A fitted model's guesses (not calculations).

Ba7Si2Nb4O21 in R-3m by ML-r2SCAN -> ω$_{max}$ 965 1/cm
rhombohedral AgCs$_3$Rb$_2$Sb$_2$ in No. 166 by ML-r²SCAN+SOC -> spin-splitting coefficient α for conduction electrons 0.0000 eV Å
orthorhombic CoMnNiTa in No. 47 by ML-r2SCAN -> N(E$_F$) 0.469 per eV per atom
tetragonal Ba$_2$LaZn in No. 99 by ML-r2SCAN -> Im ε$_{inter}$ at ħω = 1.25 eV 26.0
tetragonal RhRuSc$_6$ in No. 139 by ML-r2SCAN -> paramagnetic Curie–Weiss temperature 512 K
ScZr2Ga9 in P4/mmm by ML-r2SCAN -> ħω_p,min 6.18 eV
tetragonal ordered TiCu$_2$Ga$_{0.5}$Al$_{0.5}$ in No. 123 by ML-r2SCAN -> reflectance dip wavelength 499 nm
hexagonal Pd$_2$Sn in No. 189, V$_\text{Pd}^{0}$, μ_Pd at the Pd-rich limit by ML-r2SCAN -> net moment change 0.00 μ_B
BaCuN in P42/mmc by ML-r2SCAN -> volume per atom 19.9 Å^3/atom
orthorhombic CoMn$_2$Y in No. 63 by ML-r2SCAN -> ω$_{max}$ 256 1/cm
tetragonal AgFeZr in No. 107 by ML-r2SCAN -> C$_{abs}$/V of a small sphere in water (700–1350 nm) 4.73 μm²/μm³
orthorhombic BaCsOP$_2$ in No. 63 by ML-r²SCAN+SOC -> valence-band spin-splitting coefficient α 0.0000 eV Å
tetragonal GaSc$_5$Te$_4$ in No. 87 by ML-r²SCAN+rVV10 -> magnetic moment 0.000 μ_B/atom
orthorhombic GaInMgO$_4$ in No. 74 by ML-r²SCAN+U -> estimated volume deformation potential of the minimum direct band gap -6.17 eV
monoclinic Co$_2$La$_4$O$_{17}$V$_3$Zr$_2$ in No. 14 by ML-r²SCAN+U and PBEsol+U -> high-frequency polarizability α$_∞$ 49.3 Å³ per formula unit
hexagonal Ag$_2$Mg$_3$Sn$_3$ in No. 189 by ML-r2SCAN -> DOS at the Fermi level 0.354 per eV per atom
ZnMgSe (87.5% Zn)/SiGe (84.375% Ge) heterostructure, (001) orientation, at the in-plane lattice constant of Si$_{0.9375}$Ge$_{0.0625}$ by ML-HSE06+SOC -> estimated energy gap of Si$_{0.15625}$Ge$_{0.84375}$ 0.636 eV
orthorhombic Bi$_3$CoO$_7$ in No. 40 by ML-r²SCAN+U shifted to the HSE06 gap -> estimated absorption threshold measured from the band-gap energy 0.142 eV
CaP2O4 in Cm, (210) surface by ML-r²SCAN+U -> offset of occupied surface levels above the VB edge 0.299 eV
hexagonal AuSe$_2$V in No. 194 by ML-r2SCAN -> ratio of bulk modulus to shear modulus 2.16
Li4MnN2 in P-1 by ML-r2SCAN -> estimated lowest direct bandgap 0.47 eV
orthorhombic Ag$_2$S$_2$Sr in No. 62 by ML-r²SCAN+rVV10 shifted to the HSE06 gap -> 589 nm refractive index 2.83
monoclinic CuO$_5$Ti$_2$ in No. 15, evaluated at temperature T = 300 K by ML-r2SCAN -> frequency at which the normalised accumulated lattice thermal conductivity reaches 50% 78.6 1/cm
tetragonal CaGe$_3$Rh in No. 107 by ML-r2SCAN -> λ × ρ$_0$ 17.6 ×10⁻¹⁶ Ω m²